Estimates for ideal, clean interfaces

- Nb(110) on TaC(110) (rock salt structure): surrogate r2SCAN+rVV10 (remark: this method has passed no lab check, and failed one on pairs that react) ideal work of separation (W$_{sep}$) 5.27 J m-2
- I4/mmm In(101) on Fm-3m CeO2(111): surrogate r2SCAN+rVV10 (remark: this method failed a lab check: work of separation) separation work 0.85 J m-2
- tetragonal Mo$_{2}$N (001) on a hexagonal LaSeF (10$\bar{1}$4) substrate: surrogate r2SCAN+rVV10 (remark: this method failed a lab check: work of separation) separation work 1.38 J m-2
- orthorhombic Ga (001) on a hexagonal Ru (0001) substrate: surrogate r2SCAN+rVV10 separation work 3.55 J m-2